{"formula": "CdGeSiS₄(001)", "sg": "P2₁/m", "case": "from the bulk band edges", "xc": "ML-r2SCAN+rVV10", "IP [eV]": 6.15}